# Machine-learning estimates for possibly hypothetical materials (not simulated directly)

Crystal; Space group; Theory; Predicted electronic band gap [eV]
monoclinic Cr₃WSeCl₁₀; P2₁; ML-hybrid DFT (HSE06); 1.60